We used a machine-learned model to estimate what the named method would give for every value below; these are not calculations or measurements. Some random noise has been added.

Density functional theory with ML-predicted hybrid DFT (HSE06) puts the binding energy (positive if they attract) (between neutral defects) for a F interstitial defect neighboring a substitutional F impurity at the As site in zinc-blende GaAs at 3.4 eV.
When the O$_\text{i}$-As$_\text{B}$ associate in hexagonal BN is treated with ML-predicted hybrid DFT (HSE06), the complex binding energy (neutral pair from neutral constituents, > 0 is attractive) is 3.7 eV.
We report the ML-predicted hybrid DFT (HSE06) binding energy (positive if they attract) (between neutral defects) for Sb_Se-Co_W in 2H-WSe₂ as 0.78 eV.
The ML-predicted hybrid DFT (HSE06) functional places the E_bind (energy released on pairing) for neutral pair from neutral constituents for the chromium–gold complex (Cr_i–Au_i) in cubic BAs (No. 216) at 1.1 eV.
Here the Eb (positive if bound) for neutral defects for a cadmium–carbon defect pair (Cd_Sn–C_O) in α-tin monoxide (P4/nmm, No. 129) is given by ML-predicted hybrid DFT (HSE06) as 0.13 eV.
Within the ML-predicted hybrid DFT (HSE06) approximation, the pairing energy (energy released on pairing) for neutral defects for a pair made of a scandium interstitial and a platinum interstitial (Sc_{i}–Pt_{i}) in monoclinic ZrO2 takes the value about 0.11 eV.
[ML-predicted hybrid DFT (HSE06)] The E_bind (neutral pair from neutral constituents, > 0 is attractive) for the Cl-Ti pair (Cl_i–Ti_i) in bixbyite indium(III) oxide (Ia-3) is about 4.2 eV.
The ML-predicted hybrid DFT (HSE06) functional places the binding energy Eb (positive = bound) for neutral pair from neutral constituents for a pair made of the O self-interstitial and a S substitutional on O in bixbyite diindium trioxide (No. 206) at 0.28 eV.
Turning to a vacancy of O next to interstitial Fe in HfZrO4 (Pc, an ordered alloy), the ML-predicted hybrid DFT (HSE06) E$_{bind}$ for neutral defects (> 0 is attractive) amounts to about 1.3 eV.
The ML-predicted hybrid DFT (HSE06) value of the Eb (energy cost of separating the pair) for neutral pair from neutral constituents for the vacancy–O complex (VAs–OAs) in CuAu-I ordered In0.5Ga0.5As (ordered alloy) is 1.0 eV.
For the binding energy of the complex (positive = bound) for neutral defects of the Ti(i)–Co(i) center in sinoite (disilicon dinitride oxide), ML-predicted hybrid DFT (HSE06) yields about 2.4 eV.
The table lists the ML-predicted hybrid DFT (HSE06) association energy for neutral defects (energy cost of separating the pair) for a complex of a substitutional Ba impurity at the B site and the vanadium interstitial in cubic boron arsenide (F-43m) as about 2.14 eV.
ML-predicted hybrid DFT (HSE06) | the H_O-H_i associate in cuprite cuprous oxide | pair binding energy for neutral defects (positive = bound) | 1.6 eV
